Rough figures, taken from calculations and perturbed at random

cubic Y2O3 (Ia-3), Si on Y's site; approximate DFT-HSE06 (remark: some electrons of Si_Y(-2) may be the host's own); transition level above valence band (-1/-2): 5.91 eV
α-quartz SiO2, complex of a C-for-Si substitution and an O vacancy defect (CSi–VO); approximate DFT-HSE06 (remark: C_Si–v_O(0) may not be converged; C_Si–v_O(0) has rearranged away from the named sites); transition level above valence band (0/-1): 6.32 eV
zinc blende SiGe, complex of a Ge vacancy defect and a Si vacancy defect (VGe–VSi), compositionally ordered alloy; approximate DFT-HSE06 (remark: v_Ge–v_Si(0) can rearrange into a lower defect; v_Ge–v_Si can rearrange into a lower defect); transition level above valence band (0/-1): 0.68 eV
monoclinic HfO2 (P21/c), complex of an Al-for-Hf substitution and an Y-for-Hf substitution (AlHf–YHf); approximate DFT-HSE06 (remark: the host may rearrange around Al_Hf–Y_Hf(0)); transition level above valence band (0/-2): 1.47 eV
3C-SiC (F-43m), Si vacancy; approximate DFT-HSE06 (remark: v_Si(+1) can rearrange into a lower defect; v_Si can rearrange into a lower defect); transition level above valence band (+1/0): 0.08 eV
wurtzite BeO (P63mc), O vacancy; approximate DFT-HSE06; transition level above valence band (+2/+1): 4.06 eV
α-GaN, complex of a Mn-for-Ga substitution and a Sc-for-Ga substitution (MnGa–ScGa); approximate DFT-HSE06; transition level above valence band (0/-1): 1.69 eV
α-Al2O3 (R-3c), complex of a C-for-Al substitution and a C-for-Al substitution (CAl–CAl); approximate DFT-HSE06 (remark: the host may rearrange around C_Al–C_Al(0); C_Al–C_Al(0) may not be converged); transition level above valence band (+2/0): 2.34 eV
zircon-type HfSiO4, complex of a F-for-O substitution and a N-for-O substitution (FO–NO); approximate DFT-HSE06 (remark: the host may rearrange around F_O–N_O(-2)); transition level above valence band (0/-2): 6.07 eV
Si-I, complex of substitutional Au and substitutional P (AuSi–PSi); approximate DFT-HSE06; transition level above valence band (0/-1): 0.54 eV
β-Si3N4 (P63/m), interstitial O next to interstitial O; approximate DFT-HSE06 (remark: O_i–O_i can rearrange into a lower defect); transition level above valence band (0/-1): 1.71 eV
2H-MoS2 (P63/mmc), complex of an O-for-S substitution and a Mo vacancy defect (OS–VMo); approximate DFT-HSE06; transition level above valence band (-1/-2): 0.79 eV
wurtzite AlN (P63mc), complex of a Ga-for-Al substitution and a N self-interstitial (Ga_{Al}–N_{i}); approximate DFT-HSE06; transition level above valence band (+2/+1): 0.3 eV
C (Fd-3m), Ge on C's site next to O on C's site; approximate DFT-HSE06; transition level above valence band (-1/-2): 4.53 eV
hexagonal GeO2, complex of a Hf-for-Ge substitution and a N-for-O substitution (HfGe–NO); approximate DFT-HSE06; transition level above valence band (0/-1): 3.13 eV
monoclinic ZrHfO4 (Pc), complex of a Ga-for-Hf substitution and a Ti-for-Hf substitution (GaHf–TiHf), compositionally ordered alloy; approximate DFT-HSE06; transition level above valence band (-1/-2): 4.13 eV
rhombohedral LaAlO3 (R-3c), Ca on La's site next to N on O's site; approximate DFT-HSE06 (remark: the host may rearrange around Ca_La–N_O(+1)); transition level above valence band (+2/+1): 1.17 eV
monoclinic ZnGaInO4 (P2/m), complex of a Sn-for-In substitution and a H interstitial (Sn_{In}–H_{i}), compositionally ordered alloy; approximate DFT-HSE06 (remark: at or just beyond a band edge in HSE06); transition level above valence band (+2/0): 3.18 eV
bixbyite In2O3 (Ia-3), complex of a C-for-O substitution and a C-for-O substitution (CO–CO); approximate DFT-HSE06 (remark: C_O–C_O(+8) is lower with its parts further apart; C_O–C_O(+8) may not be converged; C_O–C_O(+6) may not be converged; a level of C_O–C_O may be missing); transition level above valence band (+8/+6): 0 eV
β-Ga2O3 (C2/m), Si on Ga's site next to Ti on Ga's site; approximate DFT-HSE06; transition level above valence band (+2/+1): 3.88 eV
CaF2 (Fm-3m), Y on Ca's site next to a vacancy of F; approximate DFT-HSE06 (remark: at or just beyond a band edge in HSE06); transition level above valence band (-1/-2): 9.39 eV
C-type Sc2O3, complex of a F-for-O substitution and a H interstitial (F_{O}–H_{i}); approximate DFT-HSE06; transition level above valence band (0/-1): 5.81 eV
h-BN, Be-for-B substitution (BeB); approximate DFT-HSE06; transition level above valence band (0/-1): 0.57 eV
zinc-blende CdTe (F-43m), As on Te's site next to a vacancy of Te; approximate DFT-HSE06 (remark: the host may rearrange around As_Te–v_Te(-1)); transition level above valence band (+1/-1): 0.47 eV
B3 AlAs, complex of a C-for-As substitution and a H interstitial (C_{As}–H_{i}); approximate DFT-HSE06; transition level above valence band (0/-2): 1.6 eV
cubic GaAs, complex of an As-on-Ga antisite defect and a Cu-for-Ga substitution (AsGa–CuGa); approximate DFT-HSE06 (remark: at or just beyond a band edge in HSE06); transition level above valence band (-1/-2): 1.22 eV
cubic InP (F-43m), complex of a N-for-P substitution and a H interstitial (N_{P}–H_{i}); approximate DFT-HSE06 (remark: at or just beyond a band edge in HSE06); transition level above valence band (0/-1): 1.32 eV
m-ZrO2, N-for-O substitution (NO); approximate DFT-HSE06; transition level above valence band (+2/-1): 1.92 eV